Estimates for ideal, clean interfaces

Q: What does surrogate r2SCAN+rVV10 give for an orthorhombic Ni2Si (001)/orthorhombic ScAlO3 (100) junction (remark: this method failed a lab check: work of separation)?
A: The interface separation energy is 1.9 J/m².

Task: estimate the surrogate r2SCAN+rVV10 result for a monoclinic MoTe2 (001)/tetragonal La2O2Te (101) junction (remark: this method failed a lab check: work of separation).
Answer: interface separation energy 0.5 J/m²

Task: estimate the surrogate r2SCAN+rVV10 result for a hexagonal Pt2Si3 (0001)/cubic V3Ge (111) junction.
Answer: interface separation energy 4.5 J/m²

Task: estimate the surrogate r2SCAN+rVV10 result for Fm-3m Au(100) on R-3m RbErS2(10-14) (remark: this method failed a lab check: work of separation).
Answer: interface separation energy 0.9 J/m²